## a-As60Se30Ge10
ML-r²SCAN+rVV10 results
remark: a learned potential made the glass
elastic modulus (E): 22.1 GPa

## H19PtC18N11O3 (P-1)
ML-HSE06 results
estimated energy gap: 3.32 eV

## Zr3Ir3SiP2 (P-62m), (10-10)-oriented surface
ML-RPBE results
E_ad of O using RPBE: -1.84 eV

## a-La0.47Te0.47Y0.06O1.56N0.12
ML-r2SCAN results
remark: a learned potential made the glass
per-atom formation energy: -2.41 eV/atom

## KPaV2O8 (P-3m1), K(O) center
ML-HSE06 results
remark: further charges may be stable
trap level E_t − E_v (1+/0): 3.34 eV

## TlCd4O4 (I4/m)
ML-r2SCAN results
estimated energy gap: 0.00 eV

## PtTiSeCl6 (P2_1)
ML-r²SCAN+U+rVV10 results
formation energy per atom: -1.14 eV/atom

## orthorhombic Ni2Ge(100)/ilmenite-type CaSnO3(0001) stack
ML-r²SCAN+rVV10 with HSE06 band edges results
remark: this method failed a lab check
n-type SBH: 1.01 eV

## AgAuP3 (C2/m), Va(Au) center
ML-HSE06 results
remark: further charges may be stable
trap level E_t − E_v (1+/0): 0.02 eV

## LiV9AgAu4 (Pnma)
ML-r2SCAN results
plasma frequency: 2.03 eV

## AuGa2 on GaSb(001)
ML-r2SCAN results
interface energy per unit area: 0.59 J m⁻²

## Mg2ScTlAsN2 (Immm), (100)-oriented surface
ML-PBEsol results
surface energy per unit area: 0.66 J m⁻²

## Mg5Pd6Si (Cmmm), (021)-oriented surface
ML-r2SCAN results
surface energy per unit area: 1.29 J m⁻²

## La2Pt8Ge (Amm2)
ML-r2SCAN results
plasma frequency: 3.46 eV

## orthorhombic InS(101)/tetragonal CdZnTe2(100) [zincblende (110)] heterostructure
ML-r²SCAN+rVV10 with HSE06 band edges results
valence-band offset (InS minus CdZnTe2): -0.57 eV

## 1L MoSi2N4/Nb(110) interface
ML-r²SCAN+rVV10 with HSE06 band edges results
remark: this method failed a lab check
n-type SBH: 0.06 eV

## a-SiO2–Al2O3–CaO (79.1 mol% SiO2, 9.9 mol% Al2O3, 11 mol% CaO)
ML-r2SCAN results
remark: a learned potential made the glass
DC dielectric constant: 5.17

## BaZn2Si2O7 (C2/c)
ML-r²SCAN+U results
modulus of rigidity (G): 35.3 GPa

## AgSc5S8 (F-43m)
ML-r2SCAN results
directionally averaged lattice thermal conductivity κ_l at room temperature for a monoisotopic composition (Peierls–Boltzmann equation, r2SCAN): 3.10 W m⁻¹ K⁻¹

## Zn(N3)2 (P2_1/c)
ML-r²SCAN+rVV10 results
estimated energy gap: 4.00 eV

## La7P (Imm2), Va(La) migration, path: the easiest
ML-r²SCAN on a learned potential's paths results
migration energy barrier: 0.43 eV

## K2Ge3As3 (Pnnm), S(As) center
ML-r²SCAN+rVV10 with HSE06 band edges results
remark: further charges may be stable
trap level E_t − E_v (1+/0): 1.17 eV

## Bi4MgO9 (P2/c)
ML-r2SCAN results
hole mass: 3.23 m_0

## Al0.125Ga0.875As0.8125Sb0.1875–GaAs heterointerface, (001) orientation, at the in-plane lattice constant of GaAs
ML-HSE06+SOC results
remark: this method failed a lab check
valence-band offset (Al0.125Ga0.875As0.8125Sb0.1875 minus GaAs): 0.23 eV